Estimated by a model fitted to DFT

crystal  method  remark  work of separation [J/m²]
Pm-3m MgPd(110) on Cmcm AgCuS(100)  ML-predicted r2SCAN+rVV10  this method failed a lab check: work of separation  1.5
hexagonal Hf5Si3 (10-10)/AlB2-type ThNi2 (10-11)  ML-predicted r2SCAN+rVV10  -  3.6